Predictions of a model fitted to DFT for known or invented materials (not simulated directly)

1. intermetallic Y4Os7(0001) surface (P-3m1): ML-r2SCAN vacuum work function 2.67 eV
2. intermetallic La5AuIn2 (I4/mcm): ML-r2SCAN bulk modulus 43.6 GPa
3. magnesium ruthenium germanide (MgRuGe3) (Pm-3m), (100) surface: ML-RPBE E_ads(O) from RPBE -0.42 eV
4. intermetallic PtIn3 (Pm-3n): ML-r2SCAN direction-averaged coefficient of linear thermal expansion (CLTE) at room temperature 14.2 ×10⁻⁶ K⁻¹
5. rubidium sodium cadmium oxide (RbNaCd3O4) (Cm), (11-1) surface: ML-r2SCAN surface energy per unit area 0.62 J m-2
6. Ga3SiTe5S2 (P21), gallium–sulfur anti-site defect pair, charge: 0: ML-r2SCAN+rVV10 energy cost of swapping two nearby atoms 2.30 eV
7. Fm-3m CaF2(110) on P-4m2 Si3Ge(110) [diamond structure (100)], fit 2: ML-r2SCAN+rVV10 (remark: this method failed a lab check) work of separation 0.79 J m-2
8. MoN deposited on 4H-SiC(000-1): ML-r2SCAN interfacial energy per unit area (γ_int) -2.77 J m-2
9. BaNbSbO6 (C2): ML-r2SCAN and HSE06 ε_inf 3.50
10. interface between Tl(0001) and SrHfO3(001) (orthorhombic perovskite structure): ML-r2SCAN+rVV10 with HSE06 band edges barrier height ΦBn 2.03 eV
11. a-Al2O3–PtHf interface: ML-r2SCAN (remark: a learned potential made the glass) ideal work of separation with unrelaxed surfaces 2.97 J m-2
12. sodium niobium oxide (NaNbO3) (R-3): ML-r2SCAN+rVV10 formation energy per atom -2.81 eV/atom
13. a-As0.46Pb0.38Si0.16: ML-r2SCAN (remark: a learned potential made the glass) static dielectric constant 23.9
14. tin sulfide (SnS2) (P42/nmc), sulfur-on-tin antisite defect: ML-r2SCAN+rVV10 with HSE06 band edges (remark: further charges may be stable) donor level (+/0) above Ev 0.74 eV
15. Sr0.5Pb0.5ZrO3/KTa0.25Nb0.75O3 on PbZr0.75Ti0.25O3(001): an ML model of a dielectric-dependent hybrid + spin-orbit coupling (remark: this method failed a lab check) valence band lineup (Sr0.5Pb0.5ZrO3 measured from KTa0.25Nb0.75O3) 0.70 eV
16. BaIn2O4 (P21/m), Ni on In's site, in the growth that favours it most: ML-r2SCAN with HSE06 band edges (remark: further charges may be stable) ΔHf (EF = E_VBM + Eg/2) 0.58 eV
17. β-Ga2O3/β-(Al0.75Ga0.25)2O3 heterojunction, strained to β-Al0.5In0.25Ga1.25O3 (010): an ML model of a dielectric-dependent hybrid + spin-orbit coupling (remark: this method failed a lab check) conduction band lineup (β-Al1.5Ga0.5O3 measured from β-Ga2O3) 1.44 eV
18. Hf(0001)–1L-ZrSe2 interface: ML-r2SCAN+rVV10 work of separation without relaxation 2.40 J m-2
19. DyAgS2 (I-4m2): ML-r2SCAN+rVV10 conduction-band effective mass 0.39 m_e
20. Au(111) on ScN(001) (rock salt structure): ML-r2SCAN+rVV10 (remark: this method failed a lab check) work of separation 1.34 J m-2
21. Ba0.5Pb0.5Zr0.5Hf0.5O3/Sr0.5Pb0.5SnO3 heterojunction, strained to Sr0.5Pb0.5ZrO3 (001): an ML model of a dielectric-dependent hybrid + spin-orbit coupling (remark: this method failed a lab check) conduction band lineup (Sr0.5Pb0.5SnO3 measured from Ba0.5Pb0.5Zr0.5Hf0.5O3) -1.32 eV
22. S in Pd at 900 K: ML-r2SCAN Gibbs free energy of grain boundary segregation -1.02 eV
23. Rb3Y2US6 (C2/m): ML-r2SCAN+rVV10 (remark: without LO-TO splitting) highest optical phonon frequency at Γ 283 cm-1
24. iron copper silver selenide (Fe8Cu3AgSe4) (C222), (110) surface: ML-r2SCAN+rVV10 surface energy per unit area 0.88 J m-2
25. V3Si(111) deposited on orthorhombic CsPbBr3(010): ML-r2SCAN+rVV10 with HSE06 band edges (remark: this method failed a lab check) barrier height ΦBn 0.92 eV
26. Ca2SnGeN4(010) surface (Pmn21), from the bulk band edges: ML-HSE06 E_vac − E_VBM 3.76 eV
27. lithium gadolinium telluride (LiGdTe2) (P3m1): ML-r2SCAN and r2SCAN+rVV10 ε_inf 6.62
28. NiGe(101) deposited on Sr2Ta2O7(010): ML-r2SCAN+rVV10 with HSE06 band edges (remark: this method failed a lab check) barrier height ΦBn 0.37 eV
29. ZnIn2SeS3 (P1), (01-1) surface, from the bulk band edges: ML-r2SCAN+rVV10 E_vac − E_VBM 6.58 eV
30. BaSr3As2O6Cl2 (Cmm2): ML-HSE06 predicted bandgap energy 4.90 eV
31. magnesium gold oxide (MgAu2O4) (Fd-3m), at 300 K: ML-r2SCAN lattice contribution to thermal conductivity in the isotopically pure limit 20.1 W/(m·K)
32. β-AlIn0.25Ga0.75O3/β-Al0.25In0.25Ga1.5O3 on β-In0.25Ga1.75O3(010): an ML model of a dielectric-dependent hybrid + spin-orbit coupling (remark: this method failed a lab check) valence band lineup (β-AlIn0.25Ga0.75O3 measured from β-Al0.25In0.25Ga1.5O3) -0.09 eV